Machine-learning estimates for real and hypothetical materials.

We ran ML-r2SCAN with HSE06's shift on a-Se₆₃Si₂₈Ti₉ (remark: a learned potential made the glass; this method failed a lab check) and found that its estimated Tauc-plot optical bandgap is 1.91 eV.
When a-SnO₂-Ga₂O₃-In₂O₃ (21 mol% Ga₂O₃ and 6.4 mol% In₂O₃, balance SnO₂) is calculated with ML-r2SCAN with HSE06's shift (remark: a learned potential made the glass; this method failed a lab check), the estimated Tauc-plot optical bandgap is 2.39 eV.
When a-Ge₄₇Se₃₇La₁₆ is calculated with ML-r2SCAN with HSE06's shift (remark: a learned potential made the glass; this method failed a lab check), the estimated Tauc-plot optical bandgap is 0.97 eV.
When amorphous Sb42Ta15As9Se34 is calculated with ML-r2SCAN with HSE06's shift (remark: a learned potential made the glass; this method failed a lab check), the estimated Tauc-plot optical bandgap is 0.88 eV.